# Estimates from a network trained on simulations

We ran ML-r2SCAN meta-GGA on F and Sr on each other's sites in SrSnF6 (space group R-3) (charge: 0) and found that its site-exchange energy for two neighboring atoms is 5.26 eV.